Estimates, from a fitted model

# ML-estimated indentation hardness [GPa]; ML-estimated enthalpy of formation from the elements [eV/at.]
Nd2Te2O is 3.2 -2.41
B2SiCr5 is 15 -0.38
CsLiEuS3 is 1.7 -1.70
Zn0.9V0.1C is 9 0.16
CeTb0.75Y0.25Sc is 0.9 -0.10
Zr2S (P63/mmc) is 5.6 -1.27
Hf0.9Nb0.1C0.94 (Fm-3m) is 29 -1.07
SrLaAgTe3 (Pnma) is 1.5 -1.43
Sm2Pt2O7 is 12 -2.21
AlZn3Sn3N7 is 11 -0.37
LuMgCuS3 is 3.2 -1.59
Pr2Cr17 is 7.4 0.10
LaRh3As is 4.1 -0.79
Cs3Be6FeF18 is 3.1 -3.34
CaPd2Sb2 is 2.6 -0.76
Cu6Bi5 is 2.0 0.06
HfGa4 is 3.1 -0.37
Mn5Al2Ge is 7.0 -0.26
Sm3Rh11B4 is 6.0 -0.69
Y2.99Nd0.01Ga5O12 is 15 -2.94
Ba2TiCl8 is 1.3 -2.40
Hf4Fe5Co is 9 -0.33
Eu2Zn5Sn is 2.8 -0.45
CuNiS2 (I-42d) is 2.1 -0.39